glassy PtSiH (atomic ratio Pt:Si:H = 34:47:19, mass density 2.183 g cm⁻³) by ML-r2SCAN+rVV10 (remark: a learned potential made the glass; the potential biases the coordination) => CN_avg 4.6
glassy GeAsSe (atomic ratio Ge:As:Se = 30:6:64) by ML-r2SCAN+rVV10 (remark: a learned potential made the glass) => CN_avg 2.6
glassy GeSbTe (atomic ratio Ge:Sb:Te = 11:26:63) by ML-r2SCAN+rVV10 (remark: a learned potential made the glass) => CN_avg 2.7
glassy SiC₅.₀₇₇N₁.₆₁₅ (mass density 3.055 g cm⁻³) by ML-r2SCAN+rVV10 (remark: a learned potential made the glass; the potential biases the coordination) => CN_avg 3.4
glassy HfSeS (atomic ratio Hf:Se:S = 37:47:16) by ML-r2SCAN+rVV10 (remark: a learned potential made the glass) => CN_avg 5.7
glassy InSbSe (atomic ratio In:Sb:Se = 12:36:52) by ML-r2SCAN+rVV10 (remark: a learned potential made the glass) => CN_avg 2.9
glassy GeBS (atomic ratio Ge:B:S = 16:13:71) by ML-r2SCAN+rVV10 (remark: a learned potential made the glass) => CN_avg 2.7
glassy GeSiTeS (atomic ratio Ge:Si:Te:S = 18:24:33:25) by ML-r2SCAN+rVV10 (remark: a learned potential made the glass) => CN_avg 2.8
amorphous Ta17Sb8Te68S7 by ML-r2SCAN+rVV10 (remark: a learned potential made the glass) => CN_avg 3.3
glassy InGeTeSe (atomic ratio In:Ge:Te:Se = 11:24:34:31) by ML-r2SCAN+rVV10 (remark: a learned potential made the glass) => CN_avg 2.9
glassy TaWN (atomic ratio Ta:W:N = 35:29:36, mass density 2.366 g cm⁻³) by ML-r2SCAN+rVV10 (remark: a learned potential made the glass; the potential biases the coordination) => CN_avg 6.2
amorphous Ge17Se42Te41 by ML-r2SCAN+rVV10 (remark: a learned potential made the glass) => CN_avg 2.4
glassy ZrInSe (atomic ratio Zr:In:Se = 12:5:83) by ML-r2SCAN+rVV10 (remark: a learned potential made the glass) => CN_avg 2.9
glassy ZrBH (atomic ratio Zr:B:H = 65:9:26, mass density 1.898 g cm⁻³) by ML-r2SCAN+rVV10 (remark: a learned potential made the glass; the potential biases the coordination) => CN_avg 8.6
glassy C:H (77 at.% C and 23 at.% H, mass density 2.335 g cm⁻³) by ML-r2SCAN+rVV10 (remark: a learned potential made the glass; the potential biases the coordination) => CN_avg 3.3
melt-quenched amorphous FeNiB (atomic ratio Fe:Ni:B = 62:24:14) by ML-r2SCAN (remark: a learned potential made the glass) => CN_avg 12.3
melt-quenched amorphous CoBC (atomic ratio Co:B:C = 64:19:17) by ML-r2SCAN (remark: a learned potential made the glass) => CN_avg 11.0
melt-quenched amorphous ZrTaNb (atomic ratio Zr:Ta:Nb = 66:17:17) by ML-r2SCAN (remark: a learned potential made the glass) => CN_avg 12.5
glassy GeTeSe₃ by ML-r2SCAN+rVV10 (remark: a learned potential made the glass) => CN_avg 2.4
glassy NiTaB (atomic ratio Ni:Ta:B = 49:7:44) by ML-r2SCAN (remark: a learned potential made the glass) => CN_avg 11.1
glassy NiAlBN (atomic ratio Ni:Al:B:N = 62:14:8:16) by ML-r2SCAN (remark: a learned potential made the glass) => CN_avg 10.6
glassy GaGeSiS (atomic ratio Ga:Ge:Si:S = 10:12:9:69) by ML-r2SCAN+rVV10 (remark: a learned potential made the glass) => CN_avg 2.7
amorphous Sb36Ge20Ag12Te32 by ML-r2SCAN+rVV10 (remark: a learned potential made the glass) => CN_avg 3.5
glassy ScGeSiS (atomic ratio Sc:Ge:Si:S = 17:9:15:59) by ML-r2SCAN+rVV10 (remark: a learned potential made the glass) => CN_avg 3.7
amorphous Si47S45Se8 by ML-r2SCAN+rVV10 (remark: a learned potential made the glass) => CN_avg 2.9
glassy GeSe (atomic ratio Ge:Se = 64:36) by ML-r2SCAN+rVV10 (remark: a learned potential made the glass) => CN_avg 3.3
melt-quenched amorphous CaTiB (atomic ratio Ca:Ti:B = 55:44:1) by ML-r2SCAN (remark: a learned potential made the glass) => CN_avg 12.2
glassy GaSe (atomic ratio Ga:Se = 53:47) by ML-r2SCAN+rVV10 (remark: a learned potential made the glass) => CN_avg 3.7
glassy GeSiTeSe (atomic ratio Ge:Si:Te:Se = 22:29:32:17) by ML-r2SCAN+rVV10 (remark: a learned potential made the glass) => CN_avg 3.0
amorphous Ta29Si44H27 at 2.802 g/cm³ by ML-r2SCAN+rVV10 (remark: a learned potential made the glass; the potential biases the coordination) => CN_avg 5.7
melt-quenched amorphous CuTa (atomic ratio Cu:Ta = 77:23) by ML-r2SCAN (remark: a learned potential made the glass) => CN_avg 12.2
melt-quenched amorphous WCo (atomic ratio W:Co = 77:23) by ML-r2SCAN (remark: a learned potential made the glass) => CN_avg 12.7